Estimates for ideal, clean interfaces

crystal; functional; remark; result
titanium disilicide (010) (Cmcm)/ditungsten boride (001) (I4/mcm) interface; estimated r2SCAN+rVV10; -; work of separation per unit area 5.8 J/m2
R-3m CdCl2(0001) on P-421m BaTe3(100); estimated r2SCAN+rVV10; -; work of separation per unit area 0.15 J/m2
zirconium(0001) on a dimolybdenum nitride (001) substrate; estimated r2SCAN+rVV10; this method has passed no lab check, and failed one on pairs that react; interface separation energy 4.3 J/m2
zirconium monogermanide (001) (Pnma)/Co2MnGe(111) (Fm-3m) interface; estimated r2SCAN+rVV10; -; work of separation per unit area 4.13 J/m2
zirconium disilicide (001) (Cmcm)/LaCuO3(10-14) (R-3c) interface; estimated r2SCAN+rVV10; -; work of separation per unit area 3.39 J/m2
rubidium chloride (110) (Fm-3m)/neodymium scandate (100) (Pnma) interface; estimated r2SCAN+rVV10; -; work of separation per unit area 0.55 J/m2
iridium(111) (Fm-3m)/yttrium fluorosulfide (10-10) (P63/mmc) interface; estimated r2SCAN+rVV10; this method failed a lab check: work of separation; work of separation per unit area 1.39 J/m2
Pbcm TlF(100) on P63mc AlN(10-10); estimated r2SCAN+rVV10; -; work of separation per unit area 0.56 J/m2
tantalum nitride (100) (Fm-3m)/sodium bromide (100) (Fm-3m) interface; estimated r2SCAN+rVV10; this method failed a lab check: work of separation; work of separation per unit area 0.37 J/m2
palladium diarsenide (100) (Pa-3)/lutetium(10-11) (P63/mmc) interface; estimated r2SCAN+rVV10; -; work of separation per unit area 3.37 J/m2
Ni2In3(0001) (P-3m1)/LuIr2(111) (Fd-3m) interface; estimated r2SCAN+rVV10; -; work of separation per unit area 2.84 J/m2
R32 Ni3Se2(10-11) on Pm-3m Ti3AlN(110); estimated r2SCAN+rVV10; -; work of separation per unit area 3.61 J/m2
I-4 Cu2ZnSnSe4(001) on P4/nmm ThOTe(001); estimated r2SCAN+rVV10; -; work of separation per unit area 0.59 J/m2
PtCoO2(11-20) (R-3m)/Ba2HfS4(110) (I4/mmm) interface; estimated r2SCAN+rVV10; this method failed a lab check: work of separation; work of separation per unit area 1.45 J/m2
Ti9Se2(100) (Pbam)/zirconium ditelluride (0001) (P-3m1) interface; estimated r2SCAN+rVV10; -; work of separation per unit area 1.83 J/m2
tantalum monoboride (010) (Cmcm)/tin(110) (I41/amd) interface; estimated r2SCAN+rVV10; -; work of separation per unit area 3.46 J/m2